# Properties predicted by machine learning for known or invented materials (not calculations)

According to ML-r²SCAN, the (011̄2) surface plane of rhombohedral RhNiMgAs [R3m, No. 160] has an E_vac − E_F of 4.2 eV. According to ML-r2SCAN on a learned potential's paths, diffusion of interstitial Pd in cubic PdSc [Fm3̄m, No. 225] (path: the easiest) has a diffusion energy barrier of 0.4 eV. According to ML-r2SCAN+rVV10, the (112̄0) surface plane of trigonal BiKGeTe₃ [P3m1, No. 156] (from the bulk band edges) has an ionization potential of 4.7 eV. At the ML model of a learned potential level, Ta₁₇.₇Sr₁₁.₃Si₅.₁O₆₅.₉ glass shows a density of 5.8 g/cc. According to ML-r²SCAN, a film of ScCu₂Ga on O-terminated diamond(110) has an interface energy of -2.8 J m⁻². According to ML-r²SCAN, rhombohedral AlCuIr₂Sc₄ [R3̄m, No. 166] has a compression modulus of 132 GPa. According to an ML model of a dielectric-dependent hybrid with spin–orbit coupling, β-Al1.25Ga0.75O3/β-Al0.5Ga1.5O3 on β-Ga2O3(001) (remark: this method failed a lab check) has a VBO (β-Al₁.₂₅Ga₀.₇₅O₃ − β-Al₀.₅Ga₁.₅O₃) of -0.2 eV. At the ML-r2SCAN+rVV10 level, amorphous Ga18Se45Te37 (remark: a learned potential made the glass) shows an E_form of -0.2 eV atom⁻¹. At the ML-r2SCAN+rVV10 level, rhombohedral SrHgBr₄ [R3̄m, No. 166] shows an estimated energy gap of 2.4 eV. According to ML-r²SCAN, orthorhombic In₄Ni₂Ho₅ [Pbam, No. 55] (remark: 4f levels left out) has an estimated energy gap of 0.0 eV. At the ML-r2SCAN+rVV10 with HSE06 band edges level, a film of TiSe(101̄0) [P6₃/mmc] on ThO₂(111) [Fm3̄m] (remark: this method failed a lab check) shows a Schottky barrier Φ_n of 1.8 eV. At the ML-r²SCAN level, orthorhombic AuBi₃O₇ [C222₁, No. 20] shows a plasma energy of 1.1 eV. At the ML-r2SCAN+rVV10 level, the CuPd(110)/YPO₄(100) interface (remark: this method failed a lab check) shows a work of separation of 0.9 J m⁻². According to ML-r2SCAN+rVV10, bilayer CaAsSe3 (remark: this method failed a lab check) has a work of separation of 0.25 J m⁻². According to ML-HSE06, Mn replacing Hf (Mn(Hf)) in tetragonal Hf₂ON₂ [I4/mmm, No. 139] (remark: further charges may be stable) has an ε(−1/0) − E_v of 1.0 eV. At the ML-r²SCAN level, the (100) surface of CoNi3 [Pm-3m] shows an E_surf of 2.5 J m⁻². According to ML-r2SCAN+rVV10, the (1 1 0) surface plane of cubic barium monotelluride [F4̄3m, No. 216] has an ionization potential of 4.7 eV. According to ML-r²SCAN, rhombohedral Th₃Si₉B₃₆C [R3m, No. 160] (T = 300 K) has a κ_L (isotopically pure) of 39 W/m-K. At the ML-r²SCAN level, RbLiP3IrCl6F9 [P-1] shows an electron effective mass m* of 30 m0. At the ML-r2SCAN+rVV10 level, RbGeSbTe3 [P-1] shows an isotope-pure κ_ph at room temperature, averaged over directions (BTE, r2SCAN) of 0.5 W/m-K. According to ML-r²SCAN, Mg3Ag6Ga [P21/m] has an estimated energy gap of 0.0 eV. At the ML-HSE06 with spin–orbit coupling level, ZnS0.5625Te0.4375/Ge on GaAs(001) (remark: this method failed a lab check) shows a CBO (Ge − ZnS₀.₅₆₂₅Te₀.₄₃₇₅) of -0.3 eV. According to an ML model of the study of adsorption in HSE06+D4 (starting from r2SCAN's structures), the (0001) surface plane of hexagonal Ga₃Ti₂Zr₃ [P6₃/mcm, No. 193] has a ΔE_N* (HSE06+D4) of -3.2 eV. According to ML-r2SCAN+rVV10, PrMg(100) [Pm3̄m] on Sm₂O₂S(0001) [P3̄m1] (remark: this method failed a lab check) has a work of separation of 1.1 J m⁻². According to ML-r2SCAN+rVV10, the (0 1 0) surface plane of triclinic Zr₃AcCa₃HO₁₀ [P1̄, No. 2] has an ionization potential of 5.3 eV. According to ML-r²SCAN, rhombohedral In₉Y₄Te₁₃P₃S₂ [R3m, No. 160] has a r2SCAN electronic dielectric constant of 9. According to ML-r²SCAN, cubic WCdBa₂O₆ [Fm3̄m, No. 225] has a hole effective mass of 1.6 m0. At the ML-r²SCAN level, a film of CuGa₂ on AlGaN₂(0001̄) shows an interface energy of 1.2 J m⁻². According to an ML model of a learned potential, SiSbSe glass (atomic ratio Si:Sb:Se = 9:15:76) has a density of 4.3 g/cc. At the ML-r2SCAN+rVV10 level, LiIn3GaP3TeS [P2] (at 300 K) shows a κ_L (isotopically pure) of 10 W/m-K. According to ML-r2SCAN+rVV10, triclinic HfH₁₄Pb₁₀O₄ [P1̄, No. 2] has an electron effective mass m* of 0.5 m0. According to ML-r2SCAN+rVV10, the (2 0 1̄) surface plane of monoclinic MnS₃ [C2/m, No. 12] has an E_vac − E_F of 5.4 eV.